Values estimated by a neural network for possibly hypothetical materials

We ran ML-r2SCAN+rVV10 on the vanadium(110)/zirconium nitride (110) (rock salt type) interface (remark: this method failed a lab check) and found that its W_sep is 4.34 J m-2. We ran ML-r2SCAN+rVV10 on the CuZn(110)/calcium tungstate (001) (scheelite type) interface (remark: this method failed a lab check) and found that its W_sep is 0.43 J m-2.